# Neural-network predictions for materials that may not exist

[ML-r2SCAN+U] RbVHGaP2O9 (P-1): spacing between the uppermost valence band and the next one of like spin = 0.058 eV
[ML-r²SCAN] KCoHfS3 (P21/m): spacing between the uppermost valence band and the next one of like spin = 0.170 eV
[ML-r2SCAN+U] Co3(NiO3)(PO4) (Cm): spacing between the uppermost valence band and the next one of like spin = 0.026 eV
[ML-r2SCAN+U] Ca2La2Cu3O8 (I4/mmm): spacing between the uppermost valence band and the next one of like spin = 0.008 eV
[ML-r2SCAN+U] ZnFeV(PO4)2F2 (P1): spacing between the uppermost valence band and the next one of like spin = 0.141 eV
[ML-r2SCAN+U] Tl3Mg2CoF9 (P-3m1): spacing between the uppermost valence band and the next one of like spin = 0.001 eV
[ML-r2SCAN+U+rVV10] Na5IrCl8 (Cmmm): spacing between the uppermost valence band and the next one of like spin = 0.016 eV
[ML-r2SCAN+U] Na2CuMnO4 (P2/m): spacing between the uppermost valence band and the next one of like spin = 0.486 eV
[ML-r2SCAN+U] Ni5Cr3O12Cl (P63): spacing between the uppermost valence band and the next one of like spin = 0.001 eV
[ML-r²SCAN] K10Rb5Cr2GaO12 (C2/m): spacing between the uppermost valence band and the next one of like spin = 0.018 eV
[ML-r2SCAN+U] K2Mn3O7 (P-1): spacing between the uppermost valence band and the next one of like spin = 0.060 eV
[ML-r2SCAN+rVV10] C9H10GdN3O9 (P-1): spacing between the uppermost valence band and the next one of like spin = 0.035 eV
[ML-r2SCAN+U] nickel stannate (NiSnO3) (R3c): spacing between the uppermost valence band and the next one of like spin = 0.006 eV
[ML-r2SCAN+U] CaBi2MnO6 (R3): spacing between the uppermost valence band and the next one of like spin = 0.032 eV
[ML-r2SCAN+U] K9Pr2Co8O21 (Pnc2): spacing between the uppermost valence band and the next one of like spin = 0.008 eV
[ML-r2SCAN+U] BaSrCu3Ni3O8 (P2): spacing between the uppermost valence band and the next one of like spin = 0.056 eV
[ML-r2SCAN+U] Sc4Nb5FeO18 (C2/m): spacing between the uppermost valence band and the next one of like spin = 0.257 eV
[ML-r²SCAN] Be2Tl2CrIrS6 (P-3m1): spacing between the uppermost valence band and the next one of like spin = 0.069 eV
[ML-r²SCAN] ordered Cu2W0.125Mo0.875O4 (I222): spacing between the uppermost valence band and the next one of like spin = 0.006 eV
[ML-r²SCAN] Mn3Be6Co3Se8O4 (P-1): spacing between the uppermost valence band and the next one of like spin = 0.030 eV
[ML-r²SCAN] Ca2CrO5 (C2/m): spacing between the uppermost valence band and the next one of like spin = 0.308 eV
[ML-r2SCAN+rVV10] Rb5CeAg2GeTe7 (C2/m): spacing between the uppermost valence band and the next one of like spin = 0.076 eV
[ML-r2SCAN+U] Sr3ZrVO7 (I4mm): spacing between the uppermost valence band and the next one of like spin = 1.532 eV
[ML-r2SCAN+U] Mg14MnPO16 (Pmmm): spacing between the uppermost valence band and the next one of like spin = 0.582 eV